- BeAlBS4 (I-4), Au on Be's site: ML-r²SCAN with HSE06 band edges (remark: further charges may be stable) ε(0/1-) − E_v 1.63 eV
- ML SnO/Ni(100): ML-r²SCAN+rVV10 with HSE06 band edges (remark: this method failed a lab check) Φ_Bn 1.87 eV